Surrogate-model predictions

| compound | theory | remark | W_sep [J m-2] |
|---|---|---|---|
| tetragonal Ti2N(110) deposited on D03-ordered Fe3Al(100) | ML-predicted r2SCAN+rVV10 | - | 4.52 |
| Cu3Au-type NbIr3(111) deposited on rhombohedral In6WO12(0001) | ML-predicted r2SCAN+rVV10 | this method failed a lab check: work of separation | 1.85 |
| tetragonal ZnSiAs2(110) deposited on cubic RbBr(110) | ML-predicted r2SCAN+rVV10 | - | 0.26 |
| orthorhombic Hf3AlN(010) deposited on cubic MgSe2(110) | ML-predicted r2SCAN+rVV10 | this method failed a lab check: work of separation | 3.78 |
| Fd-3m SrPd2(111) on Pnma LaRhO3(110) | ML-predicted r2SCAN+rVV10 | this method failed a lab check: work of separation | 2.72 |
| ε-Cu15Si4(100) deposited on cubic NdSe(100) | ML-predicted r2SCAN+rVV10 | - | 1.83 |
| orthorhombic Y3Ge5(001) deposited on cubic TbHg(100) | ML-predicted r2SCAN+rVV10 | - | 2.46 |
| Ag(111) in contact with V-ended V3Si(001) (A15 structure) | ML-predicted r2SCAN+rVV10 | this method has passed no lab check, and failed one on pairs that react | 2.3 |